Surrogate-model predictions

We ran ML-estimated r2SCAN+rVV10 on Ce(111) on top of HfN(110) (remark: this method has passed no lab check, and failed one on pairs that react) and found that its reversible work per unit area to separate the interface into two free surfaces is 3.53 J m⁻².
When the MoB2(10-11)/GeS(100) interface is calculated with ML-estimated r2SCAN+rVV10 (remark: this method failed a lab check: work of separation), the work per unit area to separate the interface into two free surfaces is 2.08 J m⁻².
When Pm-3m VIr3(111) on Pca21 Bi2MoO6(120) is calculated with ML-estimated r2SCAN+rVV10 (remark: this method failed a lab check: work of separation), the work per unit area to separate the interface into two free surfaces is 1.77 J m⁻².
We ran ML-estimated r2SCAN+rVV10 on P6/mmm NbB2(0001) on Pm-3m YMg(110) and found that its work per unit area to separate the interface into two free surfaces is 4.06 J m⁻².
When the MgAs4(100)/ZnSe(110) interface is calculated with ML-estimated r2SCAN+rVV10, the work per unit area to separate the interface into two free surfaces is 0.54 J m⁻².
When the Ag(100)/WN(0001) interface is calculated with ML-estimated r2SCAN+rVV10, the work per unit area to separate the interface into two free surfaces is 3.27 J m⁻².
We ran ML-estimated r2SCAN+rVV10 on the MoP2(111)/Nb2Se3(10-1) interface and found that its work per unit area to separate the interface into two free surfaces is 0.7 J m⁻².
When the KAuO2(001)/YNiSb(110) interface is calculated with ML-estimated r2SCAN+rVV10, the work per unit area to separate the interface into two free surfaces is 0.4 J m⁻².
We ran ML-estimated r2SCAN+rVV10 on Pd(001) on top of V-terminated V3Si(001) (remark: this method has passed no lab check, and failed one on pairs that react) and found that its reversible work per unit area to separate the interface into two free surfaces is 5.01 J m⁻².
We ran ML-estimated r2SCAN+rVV10 on the TaSb2(001)/CuAu(110) interface and found that its work per unit area to separate the interface into two free surfaces is 2.76 J m⁻².
When the Y2C(0001)/Ru2Si(100) interface is calculated with ML-estimated r2SCAN+rVV10, the work per unit area to separate the interface into two free surfaces is 3.61 J m⁻².
When the Nb2AlC(0001)/rhombohedral GeTe(11-20) interface is calculated with ML-estimated r2SCAN+rVV10 (remark: this method failed a lab check: work of separation), the work per unit area to separate the interface into two free surfaces is 2.98 J m⁻².